# A fitted model's guesses

According to ML-PBEsol+U, ilmenite CoMnO$_{3}$ has a static dielectric constant of 17.

At the ML-r²SCAN level, Na3PO4 (Pmn21) shows a static dielectric constant of 4.8.

At the ML-r²SCAN level, monoclinic Cd$_{2}$Sn$_{6}$HgTe$_{9}$ (cadmium tin mercury telluride) (#5) shows a static dielectric constant of 75.

At the ML-r2SCAN+rVV10 and PBEsol+U level, tetragonal Hg1 La2 Mn1 S1 Te4 (#121) shows a static dielectric constant of 25.

According to ML-r²SCAN, orthorhombic Ag$_{2}$SnPdS$_{4}$ (silver tin palladium sulfide) (#31) has a static dielectric constant of 12.

According to ML-r²SCAN, cubic Ru$_{2}$ZrGe (ruthenium zirconium germanide) (#225) has a static dielectric constant of 57.

According to ML-r2SCANh, orthorhombic H1 I2 Rb1 (#58) has a static dielectric constant of 7.

According to ML-r²SCAN, monoclinic Ca$_{2}$YNbO$_{6}$ (calcium yttrium niobium oxide) (#14) has a static dielectric constant of 37.

At the ML-HSEsol level, monoclinic S1 Se6 Si1 Tl4 (#9) shows a static dielectric constant of 23.

According to ML-PBEsol+U, triclinic Cu3 F18 Mg1 Ni2 Sr3 (#1) has a static dielectric constant of 8.

According to ML-r2SCANh, monoclinic Ge1 O7 W2 (#4) has a static dielectric constant of 32.

According to ML-r2SCAN+U and HSE06, trigonal NaMgFeF$_{6}$ (sodium magnesium iron fluoride) (#150) has a static dielectric constant of 6.1.

At the ML-r²SCAN level, Mg4Si3Ni2O12 (P4/nmm) shows a static dielectric constant of 8.

At the ML-r2SCAN and HSE06 level, orthorhombic SrH$_{2}$ (strontium hydride) (#62) shows a static dielectric constant of 10.

According to ML-r2SCAN+U and HSE06, triclinic CoTiO$_{3}$ (cobalt titanium oxide) (#1) has a static dielectric constant of 20.

At the ML-HSE06 level, rhombohedral SrBa$_{2}$WO$_{6}$ (strontium barium tungsten oxide) (#146) shows a static dielectric constant of 23.